These calculated values have been blurred a little, so none is exact.

Property: pairing energy (energy cost of separating the pair) for Ga$_\text{Ge}^{-1}$ + H$_\text{i}^{+1}$ ⇌ (Ga$_\text{Ge}$-H$_\text{i}$)$^{0}$; system: substitutional gallium adjacent to the hydrogen interstitial in diamond-cubic Ge (Fd-3m, no. 227); approximate DFT-r2SCAN value: about 0.59 eV.
Entry for calcium on the aluminum site adjacent to the copper interstitial in α-Al$_{2}$O$_{3}$ (R-3c, no. 167): approximate DFT-HSE06 pairing energy (energy cost of separating the pair) for E$_{F}$ at midgap = 0.67 eV.
The pairing energy (energy cost of separating the pair) for E$_{F}$ at midgap that approximate DFT-HSE06 assigns to fluorine on the oxygen site adjacent to magnesium on the aluminum site in alpha-Al$_{2}$O$_{3}$ (R-3c, no. 167) is about 1.06 eV.
As for beryllium on the boron site adjacent to silicon on the boron site in c-AsB, the pairing energy (energy cost of separating the pair) for E$_{F}$ at midgap with approximate DFT-HSE06 comes out at about 0.72 eV.
The approximate DFT-HSE06 functional places the pairing energy (energy cost of separating the pair) for La$_\text{Hf}^{0}$ + Sr$_\text{Hf}^{0}$ ⇌ (La$_\text{Hf}$-Sr$_\text{Hf}$)$^{0}$ for lanthanum on the hafnium site adjacent to strontium on the hafnium site in monoclinic ordered Hf$_{0.5}$Zr$_{0.5}$O$_{2}$ (Pc, no. 7, an ordered alloy) at about 0.22 eV.
In the approximate DFT-HSE06 description of substitutional magnesium adjacent to a carbon interstitial in cubic diamond (C) (remark: Mg_C–C_i(+1) has rearranged away from the named sites), the pairing energy (energy cost of separating the pair) for Mg$_\text{C}^{+1}$ + C$_\text{i}^{0}$ ⇌ (Mg$_\text{C}$-C$_\text{i}$)$^{+1}$ is 6.78 eV.
The approximate DFT-r2SCAN data give the pairing energy (energy cost of separating the pair) for Cl$_\text{O}^{+1}$ + Li$_\text{Ga}^{+1}$ ⇌ (Cl$_\text{O}$-Li$_\text{Ga}$)$^{+2}$ for chlorine on the oxygen site adjacent to lithium on the gallium site in monoclinic Ga$_{2}$O$_{3}$ (remark: the host may rearrange around Cl_O–Li_Ga(+2)) as 0.7 eV.
The pairing energy (energy cost of separating the pair) for B$_\text{Mg}^{+1}$ + V$_\text{Mg}^{0}$ ⇌ (B$_\text{Mg}$-V$_\text{Mg}$)$^{+1}$ obtained with approximate DFT-r2SCAN for boron on the magnesium site adjacent to a magnesium vacancy in cubic magnesium oxide (MgO) (Fm-3m, no. 225) is about 1.09 eV.
The approximate DFT-r2SCAN number for the pairing energy (energy cost of separating the pair) for P$_\text{N}^{0}$ + P$_\text{N}^{0}$ ⇌ (P$_\text{N}$-P$_\text{N}$)$^{0}$ of P on N's site next to P on N's site in wurtzite GaN (P63mc) is about 0.02 eV.
Based on approximate DFT-HSE06, the pairing energy (energy cost of separating the pair) for O$_\text{i}^{-2}$ + O$_\text{i}^{-2}$ ⇌ (O$_\text{i}$-O$_\text{i}$)$^{-4}$ for interstitial O next to interstitial O in HfO2 (Pca21) (remark: O_i–O_i(-4) may not be converged) is estimated at 0.8 eV.
Our approximate DFT-HSE06 estimate of the pairing energy (energy cost of separating the pair) for As$_\text{B}^{+2}$ + V$_\text{B}^{-1}$ ⇌ (As$_\text{B}$-V$_\text{B}$)$^{+1}$ for antisite arsenic on the boron sublattice adjacent to a boron vacancy in cubic AsB (F-43m, no. 216) is about 1.08 eV.
Going by approximate PBE0, the pairing energy (energy cost of separating the pair) for C$_\text{O}^{+1}$ + Zn$_\text{Ga}^{-1}$ ⇌ (C$_\text{O}$-Zn$_\text{Ga}$)$^{0}$ for carbon on the oxygen site adjacent to zinc on the gallium site in β-Ga$_{2}$O$_{3}$ should be 0.7 eV.
With exchange and correlation described by approximate DFT-HSE06, the pairing energy (energy cost of separating the pair) for F$_\text{O}^{-1}$ + V$_\text{O}^{-1}$ ⇌ (F$_\text{O}$-V$_\text{O}$)$^{-2}$ for fluorine on the oxygen site adjacent to an oxygen vacancy in zircon-type O$_{4}$SiZr (remark: the host may rearrange around F_O(-1)) is about 0.50 eV.
The pairing energy (energy cost of separating the pair) for E$_{F}$ at the CBM that approximate DFT-HSE06 assigns to a titanium vacancy adjacent to the hydrogen interstitial in anatase (O$_{2}$Ti) is 1.3 eV.
Within approximate DFT-HSE06, the pairing energy (energy cost of separating the pair) for E$_{F}$ at the VBM for germanium on the silicon site adjacent to antisite silicon on the nitrogen sublattice in beta-N$_{4}$Si$_{3}$ (P6$_{3}$/m, no. 176) (remark: Ge_Si–Si_N can rearrange into a lower defect) comes to 2.88 eV.
Based on approximate DFT-HSE06, the pairing energy (energy cost of separating the pair) for E$_{F}$ at midgap for Ga on In's site next to interstitial O in bixbyite In2O3 (Ia-3) is estimated at about 0.71 eV.
If approximate DFT-r2SCAN is used for Nb on Hf's site next to interstitial N in monoclinic HfO2 (P21/c) (remark: Nb_Hf–N_i can rearrange into a lower defect; N_i can rearrange into a lower defect), the resulting pairing energy (energy cost of separating the pair) for Nb$_\text{Hf}^{+1}$ + N$_\text{i}^{+2}$ ⇌ (Nb$_\text{Hf}$-N$_\text{i}$)$^{+3}$ is about -0.49 eV.
The approximate DFT-r2SCAN number for the pairing energy (energy cost of separating the pair) for Cd$_\text{Ga}^{-1}$ + Li$_\text{Ga}^{-1}$ ⇌ (Cd$_\text{Ga}$-Li$_\text{Ga}$)$^{-2}$ of Cd on Ga's site next to Li on Ga's site in wurtzite GaN (P63mc) is -0.29 eV.
